Estimates, from a fitted model

Columns: ML-estimated melting point T_m [K]; ML-estimated thermal conductivity [W/(cm K)]; ML-estimated Debye temperature [K]; ML-estimated bulk modulus K [GPa]
LaRh | 1500 0.33 181 79
C3Ir7 | 2000 0.23 332 328
Y2Zn3Se2 | 1500 0.14 296 67
NaFeCu2Se4 | 910 0.019 195 34.7
YbMn2 | 1300 0.043 260 67
Ga0.99Hg0.02Sb0.98Te0.01 | 930 0.13 260 56
AgAl3P2Se2 | 1500 0.024 311 70
Tl9ScSe6 | 890 0.0039 122 26.6
Na4Cr2S5 | 1200 0.018 309 38.5
NaAs | 860 0.014 242 26.3
LiTcO4 | 720 0.028 304 28.4
ZrMo13 | 2600 0.79 426 253
Al2Si3O9 | 1500 0.080 575 56
PrBH6 | 940 0.029 404 44.9
RhO | 1600 0.34 392 232
ScBr3 | 1000 0.017 165 15.5
Cl3PdRb | 700 0.012 167 19.1
ordered Rb0.6Na0.4F | 990 0.017 289 34.4
Ga2Sb | 530 0.29 215 54
MnCdNiO4 | 1500 0.033 404 168
Er2Co5Si4 | 1900 0.27 461 163
Tl2HgI4 | 550 0.0028 85.1 13.1
Ni3O4 | 1600 0.10 524 168
CsBCl4 | 450 0.0078 131 8.7